Estimates, from a fitted model

# ML-estimated fundamental gap [eV]; ML-estimated hardness [HV]; ML-estimated Debye temperature [K]; ML-estimated shear modulus μ [gigapascals]
La4S3O4: 2.79 490 324 39
Ge0.94Ti0.017Hf0.003Bi0.05Te: 0.62 111 208 20
Ba0.9Sn0.2Se0.8S0.1: 1.79 206 195 21
Ba2PSbSe5: 1.71 187 179 15
Li0.8Zn0.06Ga0.2Ge1.94N3: 3.64 1420 623 90
ZnAl1.5Ga0.5O4: 5.90 1393 688 100
Ga0.84In0.16As0.28Sb0.72: 0.59 426 268 33
ZnCd0.3Hg2.7S2Cl4: 2.60 74 150 11